{"formula": "Fm-3m Al(100) on P63/mmc MoTe2(0001)", "xc": "ML-r2SCAN+rVV10", "remark": "this method failed a lab check", "work of separation [J/m²]": 0.4}
{"formula": "BaCO3(001)/WSe2(0001) interface, lattice match 2", "xc": "ML-r2SCAN+rVV10", "remark": "this method failed a lab check", "work of separation [J/m²]": 0.3}
{"formula": "F-43m BP(111)B on R-3c Ga2O3(0001)", "xc": "ML-r2SCAN+rVV10", "remark": "this method failed a lab check", "work of separation [J/m²]": 2.0}
{"formula": "PaIr3(110)/CaO(100) interface", "xc": "ML-r2SCAN+rVV10", "remark": "this method failed a lab check", "work of separation [J/m²]": 1.6}
{"formula": "P6/mmm NbB2(10-11) on F-43m GaAs(110)", "xc": "ML-r2SCAN+rVV10", "remark": "this method failed a lab check", "work of separation [J/m²]": 1.3}
{"formula": "Fd-3m YIr2(100) on P4/mmm FePt(100), fit 2", "xc": "ML-r2SCAN+rVV10", "remark": "this method failed a lab check", "work of separation [J/m²]": 4.5}
{"formula": "P42/mnm IrO2(101) on R-3 BiI3(01-12)", "xc": "ML-r2SCAN+rVV10", "remark": "this method failed a lab check", "work of separation [J/m²]": 0.9}
{"formula": "R-3m KNdTe2(0001) on P42/nmc HfO2(100), fit 2", "xc": "ML-r2SCAN+rVV10", "remark": "this method failed a lab check", "work of separation [J/m²]": 0.5}
{"formula": "Cu(100)/KMgH3(100) interface", "xc": "ML-r2SCAN+rVV10", "remark": "this method failed a lab check", "work of separation [J/m²]": 0.8}
{"formula": "ZnGeAs2(110)/Au(100) interface", "xc": "ML-r2SCAN+rVV10", "remark": "this method failed a lab check", "work of separation [J/m²]": 1.5}
{"formula": "P-31c Ti6O(0001) on Fm-3m Xe(110)", "xc": "ML-r2SCAN+rVV10", "remark": "this method failed a lab check", "work of separation [J/m²]": 0.2}
{"formula": "NbSe2(0001)/TaAs2(20-1) interface", "xc": "ML-r2SCAN+rVV10", "remark": "this method failed a lab check", "work of separation [J/m²]": 0.6}
{"formula": "Fm-3m Ca(100) on Cmcm SnSe(010), fit 2", "xc": "ML-r2SCAN+rVV10", "remark": "this method failed a lab check", "work of separation [J/m²]": 1.6}
{"formula": "Pm-3m CsPbBr3(110) on C2/m AlWO4(20-1)", "xc": "ML-r2SCAN+rVV10", "remark": "this method failed a lab check", "work of separation [J/m²]": 0.4}
{"formula": "P4/mmm CoPt(100) on R-3m Bi2Te2S(0001)", "xc": "ML-r2SCAN+rVV10", "remark": "this method failed a lab check", "work of separation [J/m²]": 1.6}
{"formula": "Nb3S4(10-10)/trigonal Lu2O3(0001) interface", "xc": "ML-r2SCAN+rVV10", "remark": "this method failed a lab check", "work of separation [J/m²]": 1.3}
{"formula": "ScAlN2(010) [wurtzite (10-10)]/cubic HfO2(111) interface", "xc": "ML-r2SCAN+rVV10", "remark": "this method failed a lab check", "work of separation [J/m²]": 1.7}
{"formula": "Zn3P2(100)/V3Sb(110) interface", "xc": "ML-r2SCAN+rVV10", "remark": "this method failed a lab check", "work of separation [J/m²]": 4.0}
{"formula": "Pbcn CaB2O4(101) on P63/mmc Li3As(0001)", "xc": "ML-r2SCAN+rVV10", "remark": "this method failed a lab check", "work of separation [J/m²]": 0.7}
{"formula": "P63/mmc MnTe(0001) on Pnma BaCu2S2(100)", "xc": "ML-r2SCAN+rVV10", "remark": "this method failed a lab check", "work of separation [J/m²]": 0.9}
{"formula": "Pa-3 MgSe2(110) on I4/mmm WSi2(001)", "xc": "ML-r2SCAN+rVV10", "remark": "this method failed a lab check", "work of separation [J/m²]": 1.5}
{"formula": "Zr(0001)/BeO(11-20) interface", "xc": "ML-r2SCAN+rVV10", "remark": "this method failed a lab check", "work of separation [J/m²]": 1.4}
{"formula": "MgS(100)/Sb2Se3(101) interface", "xc": "ML-r2SCAN+rVV10", "remark": "this method failed a lab check", "work of separation [J/m²]": 0.2}
{"formula": "ZnTe(100)/Sr4P2O(110) interface", "xc": "ML-r2SCAN+rVV10", "remark": "this method failed a lab check", "work of separation [J/m²]": 1.0}
{"formula": "CaMoO4(101)/YGe(001) interface", "xc": "ML-r2SCAN+rVV10", "remark": "this method failed a lab check", "work of separation [J/m²]": 1.3}
{"formula": "Im-3m Na(100) on P63/mmc Li3P(10-10), fit 2", "xc": "ML-r2SCAN+rVV10", "remark": "this method failed a lab check", "work of separation [J/m²]": 0.4}
{"formula": "ZrH2(112)/Sr2Si(100) interface", "xc": "ML-r2SCAN+rVV10", "remark": "this method failed a lab check", "work of separation [J/m²]": 1.2}
{"formula": "CoSi(111)/CuInS2(103) interface", "xc": "ML-r2SCAN+rVV10", "remark": "this method failed a lab check", "work of separation [J/m²]": 2.1}
{"formula": "Cmcm ScSi(010) on P-3m1 BaMg2As2(0001)", "xc": "ML-r2SCAN+rVV10", "remark": "this method failed a lab check", "work of separation [J/m²]": 1.2}
{"formula": "P-6m2 MoP(10-10) on Fm-3m CaF2(111)", "xc": "ML-r2SCAN+rVV10", "remark": "this method failed a lab check", "work of separation [J/m²]": 0.3}
{"formula": "Ia-3 AgSbF6(100) on F-43m GaP(110)", "xc": "ML-r2SCAN+rVV10", "remark": "this method failed a lab check", "work of separation [J/m²]": 0.5}
{"formula": "P4/mbm V3B2(100) on Fd-3m C(100)", "xc": "ML-r2SCAN+rVV10", "remark": "this method failed a lab check", "work of separation [J/m²]": 5.5}